Crystal  Space group  Method  Remark  Result
SrSnO3/K0.5Ag0.5Ta0.25Nb0.75O3 heterojunction on SrTiO3(001)  -  an ML model of a dielectric-dependent hybrid with spin–orbit coupling  this method failed a lab check  valence band step from K0.5Ag0.5Ta0.25Nb0.75O3 to SrSnO3 -1.08 eV
tetragonal Ba4Sb2O(001)/cubic HfO2(111) interface  -  ML-r²SCAN+rVV10 with HSE06 band edges  -  valence band step from HfO2 to Ba4Sb2O 3.98 eV
Pb2TeWO6  C2/m  ML-r²SCAN+U  without LO-TO splitting  maximum zone-center phonon frequency (no LO-TO splitting) 840 cm⁻¹
Ba12Co10O27  P1  ML-r²SCAN+U  -  hole eff. mass 20.8 m0